Estimated by a model fitted to DFT

compound, theory, remark, work of separation (WoS) [J/m²]
tetragonal PdHg(110)/trigonal SiO2(10-10) interface, ML-predicted r2SCAN+rVV10, this method failed a lab check: work of separation, 1.5
tetragonal CuGaSe2(110)/tetragonal HgCdTe2(100) [zincblende (110)] interface, ML-predicted r2SCAN+rVV10, -, 0.3
A-Nd2O3(01-11)/orthorhombic PdF4(110) interface, ML-predicted r2SCAN+rVV10, -, 2.9
cubic YZn(110)/orthorhombic RuSb2(010) interface, ML-predicted r2SCAN+rVV10, this method failed a lab check: work of separation, 2.1
Pnma LaYO3(001) on R-3m Tl2O(0001), ML-predicted r2SCAN+rVV10, -, 0.6
P63/mmc Nb4AlC3(0001) on Fddd RuGa2(010), ML-predicted r2SCAN+rVV10, this method failed a lab check: work of separation, 4
pyrite CuS2(110)/fcc Cu(110) interface, ML-predicted r2SCAN+rVV10, -, 2.2
P6/mmm HfB2(0001) on R-3m NaRhO2(0001), ML-predicted r2SCAN+rVV10, this method failed a lab check: work of separation, 1.3